1. YSiGeSb2As (space group P-1): ML-r2SCANh electronic dielectric constant 15.7
2. LaH4FePO4·H2O (space group Pc): ML-hybrid DFT (HSE06) electronic dielectric constant 2.96
3. Ca2CdAs2 (space group C2/c): ML-DFT (r2SCAN) electronic dielectric constant 9.4
4. copper(II) hexafluoroantimonate (space group P21): ML-hybrid DFT (HSE06) electronic dielectric constant 2.14
5. CsAgMoSe2S2 (space group P-1): ML-hybrid DFT (HSE06) electronic dielectric constant 4.81
6. CaNiVO9P2 (space group Pnma): ML-r2SCAN+U and HSE06 electronic dielectric constant 3.20
7. potassium chromium trifluoride (space group C2/c): ML-hybrid DFT (HSE06) electronic dielectric constant 2.21
8. CoHf2Sm2O8 (space group Pna21): ML-HSE06, on the structure from r2SCAN+U electronic dielectric constant 4.14